Approximate values from a learned model for real and hypothetical materials (not first-principles results):

ThSi4 (space group P4/mbm) | ML-GGA-PBEsol | phonon-limited resistivity at 300 K 23 μΩ cm
GaTi2N3 (space group P-3m1) | ML-GGA-PBEsol | phonon-limited resistivity at 300 K 53 μΩ cm
GdLu3Zn8 (space group Pm) | ML-r²SCAN | phonon-limited resistivity at 300 K 40 μΩ cm
TlY5Te4 (space group I4/m) | ML-r²SCAN | phonon-limited resistivity at 300 K 37 μΩ cm